Surrogate-model predictions for known or invented materials (not first-principles results)

FSeY (space group Cm, monoclinic), native F interstitial (F_{i})
functional: ML-r²SCAN with HSE06 band edges
remark: further charges may be stable
transition level above valence band (0/-1): 0.68 eV

CrSi4W(102) slab (space group P4/mmm, tetragonal)
functional: an ML model of the study of adsorption in HSE06 (starting from r²SCAN's structures)
adsorption energy of OH by HSE06: -0.84 eV

Ba8CeO24Ti7 (space group I4mm, tetragonal), O vacancy hopping, ion charge: -2, path: the easiest
functional: ML-HSE06 on a learned potential's paths
migration barrier: 0.64 eV

monolayer PbI2 on Rh(111)
functional: ML-r²SCAN+rVV10
unrelaxed work of separation: 0.70 J/m²

FeSn(NO3)2 (space group P-1)
functional: ML-r²SCAN+U and HSE06
electronic permittivity: 3.50

Sr3MgTiN4 (space group Pnna)
functional: ML-r2SCAN meta-GGA
remark: without LO-TO splitting
top optical phonon: 750 cm⁻¹

O4Rb2Zn3(101) slab (space group Ibam, orthorhombic)
functional: ML-r2SCAN meta-GGA
surface energy: 0.63 J/m²

PtAs2 (space group Pa-3), Ge on As's site
functional: ML-HSE06 hybrid DFT
remark: further charges may be stable
transition level above valence band (0/-1): 0.00 eV